Learned estimates of DFT results for possibly hypothetical materials (not first-principles results):

We ran ML-r2SCAN on C17H17BrO5 [P2_1] and found that its predicted energy gap is 3.44 eV.